amorphous Mg51Ta34Si15 oxide was studied in ML-r²SCAN with HSE06's shift (remark: a learned potential made the glass; this method failed a lab check), where its predicted Eg (Tauc) equals 5.14 eV. Within ML-r²SCAN with HSE06's shift, amorphous Te61P36Ge3 (remark: a learned potential made the glass; this method failed a lab check) is found to have a predicted Eg (Tauc) of 0.59 eV.